Neural-network predictions for known or invented materials.

Calculations on the Naᵢ defect in magnesium zirconate (#148) with ML-r2SCAN, against HSE06's band edges yield a defect's deepest level, from the nearer band edge of 1.0 eV.

With ML-DFT (r2SCAN), we obtain for HfSnGe2O7 (C2) a total infrared intensity of 10335 km/mol.

Calculations on BaCaSc₂F₁₀ (#139) with ML-DFT (r2SCAN) yield an electron mass (in the ab plane) of 17 m_e.

Calculations on CoPtGa₂O₆ (#60) with ML-r2SCAN+U yield a distance to the next conduction band of its spin of 0.0 eV.

Calculations on Ba₄In₆Ag₈SnGe (#164) with ML-DFT (r2SCAN) yield an interband ε2 (1.25 eV) of 27.

Calculations on Ti₆AlSe₂ (#189) with ML-DFT (r2SCAN) yield a hydrostatic bulk modulus of 129 GPa.

Calculations on Li₉Al₄Cu₃Pd₄Pt₁₂ (#12) with ML-DFT (r2SCAN) yield a vibrational free energy (600 K) of -139 meV/atom.

With ML-DFT (r2SCAN), we obtain for Ca₄Mn₃O₁₀ (#64) a largest atomic moment of 2.4 μB.

With ML-r2SCAN+rVV10 shifted to the HSE06 gap, we obtain for Sc₂H₂O₄ (#14) an efficiency of an ideal solar cell 0.5 μm thick by direct absorption of 0 %.

Calculations on the GaAsSb (Sb content 56.25%)/AlGaSb (Al content 25%) interface grown on InP(001) with ML-HSE06 with spin–orbit coupling yield an estimated second layer's gap of 0.8 eV.

Calculations on SbPSe4 (P-42c) with ML-r2SCAN+rVV10 and r2SCAN yield a largest thickness coupling k2 of 1.1 %.

Calculations on the orthorhombic Ta₅B₆(010)/hexagonal Zr₅Al₃C(0001) interface, fit 2 with ML-r2SCAN+rVV10 yield a contact potential of 1.4 eV.